Machine-learning estimates (not simulated directly).

[ML-r²SCAN+U] Nb3 O6 Ti1 in No. 148: elastic tensor component C11 = 275 GPa